Estimates for ideal, clean interfaces

Nb$_{3}$Al$_{2}$C(110) (P4$_{1}$32) deposited on SrZrO$_{3}$(110) (Pm-3m) / surrogate r²SCAN+rVV10 (remark: this method failed a lab check: work of separation) / interface separation energy: 2.01 J m-2
MgCN$_{2}$(01-12) (R-3m) deposited on SnO$_{2}$(110) (P4$_{2}$/mnm) / surrogate r²SCAN+rVV10 / interface separation energy: 0.91 J m-2
Na(100) (Im-3m) deposited on LaN(100) (Fm-3m) / surrogate r²SCAN+rVV10 (remark: this method failed a lab check: work of separation) / interface separation energy: 0.4 J m-2
MgAg(110) (Pm-3m) deposited on PbSe(100) (Fm-3m) / surrogate r²SCAN+rVV10 (remark: this method failed a lab check: work of separation) / interface separation energy: 0.96 J m-2
Mo(110) (Im-3m) deposited on Hf$_{2}$Ge(211) (I4/mcm) / surrogate r²SCAN+rVV10 / interface separation energy: 4.59 J m-2
Ta$_{2}$N(11-2-1) (P-31m) deposited on Ta(100) (Im-3m) / surrogate r²SCAN+rVV10 / interface separation energy: 4.26 J m-2
Ir(110) (Fm-3m) deposited on LiPd(10-11) (P-6m2) / surrogate r²SCAN+rVV10 / interface separation energy: 3.62 J m-2
Zr$_{3}$O(0001) (R-3c) deposited on TiSb$_{2}$(110) (I4/mcm) / surrogate r²SCAN+rVV10 / interface separation energy: 3.61 J m-2
V$_{3}$Sn(100) (Pm-3n) deposited on Ba$_{3}$GeO(010) (Pnma) / surrogate r²SCAN+rVV10 (remark: this method failed a lab check: work of separation) / interface separation energy: 1.47 J m-2
InGaSb$_{2}$(112) (P-4m2) [zincblende (110)] deposited on CdZnTe$_{2}$(100) (P-4m2) [zincblende (110)] / surrogate r²SCAN+rVV10 / interface separation energy: 0.93 J m-2
HfMo$_{2}$(110) (Fd-3m) deposited on CaCl$_{2}$(110) (Pnnm) / surrogate r²SCAN+rVV10 (remark: this method failed a lab check: work of separation) / interface separation energy: 0.8 J m-2
P4/mmm PdHg(111) on P63/mmc Ti(0001) / surrogate r²SCAN+rVV10 / interface separation energy: 3.79 J m-2
PtTe$_{2}$(0001) (P-3m1) deposited on NaYS$_{2}$(0001) (R-3m) / surrogate r²SCAN+rVV10 (remark: this method failed a lab check: work of separation) / interface separation energy: 0.37 J m-2
CaSe(100) (Fm-3m) deposited on Sr$_{3}$Sn$_{2}$O$_{7}$(100) (Cmcm) / surrogate r²SCAN+rVV10 / interface separation energy: 1.36 J m-2
Co$_{2}$FeAl(111) (Fm-3m) deposited on Ca(111) (Fm-3m) / surrogate r²SCAN+rVV10 / interface separation energy: 3.11 J m-2
Cmc21 Sr2Nb2O7(010) on Pnma LaInO3(100) / surrogate r²SCAN+rVV10 / interface separation energy: 1.26 J m-2
AuSn(10-10) (P6$_{3}$/mmc) deposited on LaCu$_{2}$(10-11) (P6/mmm) / surrogate r²SCAN+rVV10 / interface separation energy: 2.3 J m-2
Pa-3 PdAs2(100) on Fd-3m LaRh2(100) / surrogate r²SCAN+rVV10 / interface separation energy: 2.77 J m-2
ZrSi(010) (Cmcm) deposited on ZrNi$_{3}$(10-11) (P6$_{3}$/mmc) / surrogate r²SCAN+rVV10 / interface separation energy: 4.66 J m-2
MgS(100) (Fm-3m) deposited on ZnGeO$_{3}$(0001) (R-3) / surrogate r²SCAN+rVV10 / interface separation energy: 0.61 J m-2
Ir$_{3}$Ge$_{7}$(100) (Im-3m) deposited on Cu$_{2}$CdGeTe$_{4}$(001) (I-42m) / surrogate r²SCAN+rVV10 (remark: this method failed a lab check: work of separation) / interface separation energy: 1.16 J m-2
Ga$_{2}$O$_{3}$(0001) (R-3c) deposited on IrF$_{3}$(0001) (R-3c) / surrogate r²SCAN+rVV10 / interface separation energy: 2.74 J m-2
Fm-3m NaCl(110) on C2/m Gd3BiO3(001) / surrogate r²SCAN+rVV10 / interface separation energy: 0.62 J m-2
P-62m TaN(10-11) on P6/mmm Li3N(10-10) / surrogate r²SCAN+rVV10 (remark: this method failed a lab check: work of separation) / interface separation energy: 1.71 J m-2